Machine-learning estimates, not calculations

surrogate HSE06 predicts that a Ca atom occupying an Al site next to a Mo atom occupying an Al site in alpha-Al2O3 (space group R-3c) has an association energy for Ca_Al(-1) + Mo_Al(-1) → Ca_Al–Mo_Al(-2) of -0.21 eV.